Compound	Space group	System	Theory	Remark	Result
SiO₂	P4₂/mnm, No. 136	interstitial Si (Siᵢ)	ML-r2SCAN with HSE06 band edges	further charges may be stable	transition level above valence band (+1/0) 5.36 eV
IrSc₂O₆	P4₂/mnm, No. 136	-	ML-HSE06	-	electronic permittivity 6.57